Estimates, from a fitted model

Table. ML-estimated atomic volume [Å^3].
Cr₂LiO₄ [Pnma] 9.57
CdCr₂Cs₂H₄O₁₀ [P1̄] 14.83
Br₃I₇Mo₃Se₇Te₂ 32.5
SrMnAl2P8O25 12.85
KSn5TeNO7 17.00
Na₂O₇P₂Sr 13.39
F₆La₄O₁₀Te₃ 15.03
Ba2As3HO9 15.11
Cl₄FFeH₄OW₇ 15.02
Mg4OF6 10.50
AlCoFeO₅Rb 13.15
FeO₆OsSr₂ [P2₁/c] 12.25
Nb2Te2O9 14.28
Br₂CrS₂ 24.4
LaMn₂Pd₃ 18.43
Cl₂CsLuO₃Se [P2₁/c] 23.9
SbH₆C₆BrO₃ 12.53
BaKO₉P₃ 14.97
C₆Cs₂N₆OZr 20.6
Ru₀.₉Ni₀.₁Si 12.96
F₁₃Tc₂Tl₅ 16.87
Ga₂O₅Zn₂ 11.08
Ba₂NiO₂P₂Sr₂ 23.2
C₄CoNaS₄ 22.3